{"formula": "amorphous S21Se79", "xc": "ML-r2SCAN+D3", "remark": "a learned potential made the glass", "predicted gap without tail states [eV]": 1.76}
{"formula": "glassy La-Si-O-N (cation ratio La:Si = 50:50, N/(N+O) = 0.05)", "xc": "ML-r2SCAN", "remark": "a learned potential made the glass", "predicted gap with tail states [eV]": 4.06}
{"formula": "amorphous Sb15Si7Te57S21", "xc": "ML-r2SCAN+D3", "remark": "a learned potential made the glass", "predicted gap without tail states [eV]": 1.10}
{"formula": "glassy Ge–Sb–Te (20 at.% Ge, 8 at.% Sb and 72 at.% Te)", "xc": "ML-HSE06", "remark": "a learned potential made the glass", "predicted gap without tail states [eV]": 1.21}
{"formula": "amorphous Y58Ga42 oxide", "xc": "ML-HSE06", "remark": "a learned potential made the glass", "predicted gap with tail states [eV]": 4.66}
{"formula": "glassy Ge–Si–Te–S (32 at.% Ge, 20 at.% Si, 30 at.% Te and 18 at.% S)", "xc": "ML-HSE06", "remark": "a learned potential made the glass", "predicted gap without tail states [eV]": 1.63}
{"formula": "amorphous S62Mg38 oxynitride with 30% N", "xc": "ML-HSE06", "remark": "a learned potential made the glass", "predicted gap with tail states [eV]": 4.30}
{"formula": "amorphous Si50Al37Ta13 oxynitride with 14% N", "xc": "ML-HSE06", "remark": "a learned potential made the glass", "predicted gap with tail states [eV]": 4.21}